formula  symmetry  case  functional  remark  result
CaLi3MnN3  R-3, rhombohedral  -  ML-hybrid DFT (HSE06)  -  predicted electronic band gap 2.62 eV
Sc4MnW3O16  P21/c  -  ML-hybrid DFT (HSE06)  -  high-frequency dielectric constant 4.71
Al(111)/single-layer PtS2 junction  -  -  ML-r2SCAN+rVV10  -  unrelaxed W_sep 0.77 J m-2
NbTe4Ti2  C2/m, monoclinic  (001) facet  ML-RPBE  -  H adsorption energy (RPBE) 0.11 eV
Br6CsMgTl  P63/m, hexagonal  -  ML-r2SCAN+rVV10  -  electron effective mass m* 0.87 m_e
C34H26O4  P-1  -  ML-r2SCAN+rVV10  -  predicted electronic band gap 2.21 eV
PbSi2SnTe4  Cm, monoclinic  -  ML-r2SCAN+rVV10  -  E_f -0.09 eV atom⁻¹
Cs9Rb3Y4Sb8  P-1  (11-2) surface, from the bulk band edges  ML-hybrid DFT (HSE06)  -  ionization energy 2.61 eV
Tl2Zr3OCl12  R-3m  -  ML-DFT (r2SCAN)  -  electron effective mass m* 6.0 m_e
a-Y2Te47S51 (at.%)  -  -  ML-r2SCAN+rVV10  a learned potential made the glass  ΔE_f 0.07 eV atom⁻¹
I2S6Sr  P-1, triclinic  -  ML-r2SCAN+rVV10  -  E_f -0.51 eV atom⁻¹
bilayer of TaNi2S2  -  -  ML-r2SCAN+rVV10  this method failed a lab check  work of adhesion (W_ad) 0.379 J m-2
a-Hf0.75Y0.15La0.1O1.04N0.56  -  -  ML-DFT (r2SCAN)  a learned potential made the glass  total dielectric constant (electronic + ionic) 22.9
AlNiS4Sc  P4/nmm, tetragonal  -  ML-hybrid DFT (HSE06)  -  predicted electronic band gap 1.32 eV
P6/mmm AlB2(10-11) on P21 HfZrO4(001) [ferroelectric hafnia (100)]  -  -  ML-r2SCAN+rVV10 with HSE06 band edges  this method failed a lab check  electron Schottky barrier 1.28 eV
Ga2PtS6Si  C2/m, monoclinic  -  ML-r2SCAN+rVV10  -  G-modulus 19.1 GPa